Estimates, from a fitted model

# ML-estimated band gap [eV]; ML-estimated volume per atom [Å³]; ML-estimated formation enthalpy [eV per atom]
NaCd0.25Mg0.75As = 1.1, 23.4, -0.66
Zn0.79Sr0.21O = 3.3, 12.90, -2.0
La3MoO7 = 1.8, 14.83, -3.3
cadmium mercury selenide Cd0.76Hg0.24Se = 0.9, 28.3, -0.60
Co2Te2.95Ir0.05O8 = 3.5, 14.45, -1.2
CdSe0.85O0.15 = 1.6, 25.9, -0.76
rubidium palladium platinum bromide Rb2Pd0.2Pt0.8Br6 = 1.6, 31.6, -1.2
Zn1.22Cd0.03Cu1.6Sn0.98Se4 = 1.1, 23.2, -0.52
BaZrN1.95Pb0.05 = 1.9, 18.04, -1.5
Ba6Al2SnS11 = 2.9, 26.9, -2.0
Eu2Zn2SiP4 = 1.0, 21.2, -0.9
CsGa(PbSe3)2 = 1.5, 31.0, -0.62
AlAs0.82Sb0.18 = 1.8, 23.8, -0.52
La5Si6O4S7 = 1.7, 20.6, -2.1
sodium magnesium calcium chloride NaMg0.25Ca0.75Cl3 = 7.2, 24.8, -2.4
calcium beryllium oxide Ca0.2Be0.8O = 7.4, 9.16, -3.1